# Surrogate-model predictions (not calculations)

Q: What does ML-r2SCAN+rVV10 give for GaGe4BiSe5S2 (Pnma) (remark: without LO-TO splitting)?
A: The maximum zone-center phonon frequency (no LO-TO splitting) is 330 cm^-1.

Q: What does ML-DFT (r2SCAN) give for Tl2Ti2O7 (P2_1/c, No. 14) (remark: without LO-TO splitting)?
A: The maximum zone-center phonon frequency (no LO-TO splitting) is 856 cm^-1.

Q: What does ML-HSEsol give for AgVBr5 (Pnma, No. 62) (remark: without LO-TO splitting)?
A: The maximum zone-center phonon frequency (no LO-TO splitting) is 315 cm^-1.

Task: estimate the ML-r2SCAN0 result for ordered Hf0.25Ti0.75GeO4 (P2/c, No. 13) (remark: without LO-TO splitting).
Answer: maximum zone-center phonon frequency (no LO-TO splitting) 921 cm^-1

Q: What does ML-r2SCAN+U give for CrSi31O64 (C2, No. 5) (remark: without LO-TO splitting)?
A: The maximum zone-center phonon frequency (no LO-TO splitting) is 1297 cm^-1.

Q: What does ML-r2SCAN+rVV10 give for AuTa2F12 (P-1, No. 2) (remark: without LO-TO splitting)?
A: The maximum zone-center phonon frequency (no LO-TO splitting) is 742 cm^-1.

Q: What does ML-DFT (r2SCAN) give for Ca7Sn(BO3)6 (R-3, No. 148) (remark: without LO-TO splitting)?
A: The maximum zone-center phonon frequency (no LO-TO splitting) is 1359 cm^-1.

Q: What does ML-DFT (r2SCAN) give for RbCa(NH2)3 (C2/c) (remark: without LO-TO splitting)?
A: The maximum zone-center phonon frequency (no LO-TO splitting) is 3532 cm^-1.

Task: estimate the ML-r2SCAN+U result for AgAlV2O7 (P2_1/c, No. 14) (remark: without LO-TO splitting).
Answer: maximum zone-center phonon frequency (no LO-TO splitting) 1016 cm^-1

Task: estimate the ML-DFT (r2SCAN) result for Hg3ScAcO6 (R-3c, No. 167) (remark: without LO-TO splitting).
Answer: maximum zone-center phonon frequency (no LO-TO splitting) 656 cm^-1

Task: estimate the ML-DFT (r2SCAN) result for Hf3Pd4Bi2Sn2 (I-42m, No. 121) (remark: without LO-TO splitting).
Answer: maximum zone-center phonon frequency (no LO-TO splitting) 194 cm^-1

Task: estimate the ML-r2SCAN+U+rVV10 result for CoAs2·H2O (Pna21) (remark: without LO-TO splitting).
Answer: maximum zone-center phonon frequency (no LO-TO splitting) 2825 cm^-1

Q: What does ML-r2SCAN+U give for LiFeO2 (R-3m, No. 166) (remark: without LO-TO splitting)?
A: The maximum zone-center phonon frequency (no LO-TO splitting) is 585 cm^-1.

Task: estimate the ML-r2SCAN+U result for SrFeTi(PO4)3 (R3c, No. 161) (remark: without LO-TO splitting).
Answer: maximum zone-center phonon frequency (no LO-TO splitting) 1225 cm^-1

Q: What does ML-r2SCAN+rVV10 give for LiTlZnSe2 (C2/m, No. 12) (remark: without LO-TO splitting)?
A: The maximum zone-center phonon frequency (no LO-TO splitting) is 360 cm^-1.

Task: estimate the ML-r2SCAN+U result for Mg3NiO4 (P4/m, No. 83) (remark: without LO-TO splitting).
Answer: maximum zone-center phonon frequency (no LO-TO splitting) 576 cm^-1

Task: estimate the ML-DFT (r2SCAN) result for Sc2BiSe (R-3m, No. 166) (remark: without LO-TO splitting).
Answer: maximum zone-center phonon frequency (no LO-TO splitting) 238 cm^-1

Q: What does ML-r2SCAN+rVV10 give for C15H11FO (P-1, No. 2) (remark: without LO-TO splitting)?
A: The maximum zone-center phonon frequency (no LO-TO splitting) is 3176 cm^-1.

Q: What does ML-DFT (r2SCAN) give for Rb2ZnSnSe4 (Pc) (remark: without LO-TO splitting)?
A: The maximum zone-center phonon frequency (no LO-TO splitting) is 259 cm^-1.

Q: What does ML-r2SCAN+rVV10 give for Li8Pa2GeSe7 (C2/m, No. 12) (remark: without LO-TO splitting)?
A: The maximum zone-center phonon frequency (no LO-TO splitting) is 380 cm^-1.

Task: estimate the ML-DFT (r2SCAN) result for Cu3Cr2(PO4)4 (P2_1/c, No. 14) (remark: without LO-TO splitting).
Answer: maximum zone-center phonon frequency (no LO-TO splitting) 1184 cm^-1

Q: What does ML-DFT (r2SCAN) give for ZrTaTe2AsO10 (P-1, No. 2) (remark: without LO-TO splitting)?
A: The maximum zone-center phonon frequency (no LO-TO splitting) is 914 cm^-1.

Q: What does ML-DFT (r2SCAN) give for Sr6La4Zn3Ru2O20 (P1, No. 1) (remark: without LO-TO splitting)?
A: The maximum zone-center phonon frequency (no LO-TO splitting) is 705 cm^-1.

Task: estimate the ML-DFT (r2SCAN) result for LaWAlO6 (P21) (remark: without LO-TO splitting).
Answer: maximum zone-center phonon frequency (no LO-TO splitting) 898 cm^-1